crystal  method  free energy of segregation to grain boundaries [eV]
fluorine in nickel at 550 K  ML-r²SCAN  -1.46
Os in Mo at 650 K  ML-r²SCAN  -0.89
C in Rh at 750 K  ML-r²SCAN  -0.73
Zn in Ag at 700 K  ML-r²SCAN  -0.14
oxygen in copper at 500 K  ML-r²SCAN  -0.87
vanadium in molybdenum at 600 K  ML-r²SCAN  -0.02
lanthanum in aluminum at 450 K  ML-r²SCAN  -1.82
hydrogen in hexagonal close-packed cobalt at 800 K  ML-r²SCAN  -0.17
iodine in molybdenum at 700 K  ML-r²SCAN  -1.72
beryllium in rhodium at 800 K  ML-r²SCAN  -0.58
carbon in molybdenum at 400 K  ML-r²SCAN  -2.27
fluorine in gold at 550 K  ML-r²SCAN  -0.46
manganese in titanium at 550 K  ML-r²SCAN  -0.17
oxygen in aluminum at 800 K  ML-r²SCAN  -0.30
mercury in iridium at 650 K  ML-r²SCAN  -0.98
Ti in hcp Co at 700 K  ML-r²SCAN  -0.31
manganese in cobalt at 600 K  ML-r²SCAN  -0.25
Bi in Ti at 700 K  ML-r²SCAN  -0.38
calcium in molybdenum at 800 K  ML-r²SCAN  -1.44
hafnium in silver at 600 K  ML-r²SCAN  -0.09
Zr in Co at 750 K  ML-r²SCAN  -0.98
Se in Ag at 600 K  ML-r²SCAN  -0.32
platinum in gold at 800 K  ML-r²SCAN  -0.06
scandium in nickel at 450 K  ML-r²SCAN  -0.98